Predictions of a model fitted to DFT for possibly hypothetical materials (not calculations):

ML-r2SCAN+rVV10 gives amorphous Si<sub>22.5</sub>Al<sub>8.8</sub>B<sub>8.8</sub>O<sub>36.5</sub>N<sub>23.3</sub> (remark: a learned potential made the glass) a ΔE<sub>form</sub> of -2.1 eV per atom.
ML-r²SCAN gives molybdenum-titanium glass (56 at.% Mo and 44 at.% Ti) (remark: a learned potential made the glass) a ΔE<sub>form</sub> of 0.1 eV per atom.
ML-r2SCAN+rVV10 predicts that amorphous Ge22Sb18Te60 (remark: a learned potential made the glass) has a ΔE<sub>form</sub> of 0.0 eV per atom.
ML-r²SCAN predicts that iron-tantalum-boron glass (66 at.% Fe, 5 at.% Ta and 29 at.% B) (remark: a learned potential made the glass) has a ΔE<sub>form</sub> of 0.0 eV per atom.
ML-r²SCAN gives cobalt-titanium glass (57 at.% Co and 43 at.% Ti) (remark: a learned potential made the glass) a ΔE<sub>form</sub> of -0.1 eV per atom.
ML-r2SCAN+rVV10 predicts that amorphous Te-Bi-Al-O (cation ratio Te:Bi:Al = 48:27:25) (remark: a learned potential made the glass) has a ΔE<sub>form</sub> of -1.6 eV per atom.
ML-r2SCAN+rVV10 predicts that amorphous ITZO (In:Zn:Sn = 58:25:17) (remark: a learned potential made the glass) has a ΔE<sub>form</sub> of -1.7 eV per atom.
ML-r2SCAN+rVV10 gives amorphous La65P32Si3 oxide (remark: a learned potential made the glass) a ΔE<sub>form</sub> of -3.4 eV per atom.
ML-r2SCAN+rVV10 gives amorphous Ta<sub>16.51</sub>Al<sub>9.44</sub>Si<sub>7.08</sub>B<sub>0.67</sub>O<sub>57.68</sub>N<sub>8.62</sub> (remark: a learned potential made the glass) a ΔE<sub>form</sub> of -2.8 eV per atom.
ML-r²SCAN predicts that amorphous Co71Nb13Fe16 (remark: a learned potential made the glass) has a ΔE<sub>form</sub> of 0.1 eV per atom.
ML-r2SCAN+rVV10 predicts that amorphous antimony-tellurium-selenium (27 at.% Sb, 48 at.% Te and 25 at.% Se) (remark: a learned potential made the glass) has a ΔE<sub>form</sub> of 0.0 eV per atom.
ML-r2SCAN+rVV10 predicts that amorphous Ti91Al9 oxynitride with 50% N (remark: a learned potential made the glass) has a ΔE<sub>form</sub> of -2.3 eV per atom.
ML-r2SCAN+rVV10 gives melt-quenched amorphous Si–La–O–N (29.4 at.% Si, 5.6 at.% La, 60.4 at.% O and 4.5 at.% N) (remark: a learned potential made the glass) a ΔE<sub>form</sub> of -2.9 eV per atom.
ML-r2SCAN+rVV10 predicts that amorphous Al69Si29Ge2 oxide (remark: a learned potential made the glass) has a ΔE<sub>form</sub> of -3.1 eV per atom.
ML-r2SCAN+rVV10 predicts that amorphous indium-titanium-tellurium-selenium (9 at.% In, 6 at.% Ti, 25 at.% Te and 60 at.% Se) (remark: a learned potential made the glass) has a ΔE<sub>form</sub> of -0.2 eV per atom.
ML-r2SCAN+rVV10 gives amorphous iridium-boron-hydrogen (15 at.% Ir, 57 at.% B and 28 at.% H, mass density 1.552 g cm⁻³) (remark: a learned potential made the glass) a ΔE<sub>form</sub> of 0.0 eV per atom.